Machine-learning estimates, not calculations

Task: estimate the estimated r2SCAN result for the +1 state of vacancy-mediated N_Si (V_Si partner) in SiC in F-43m (3C).
Answer: migration energy 6.71 eV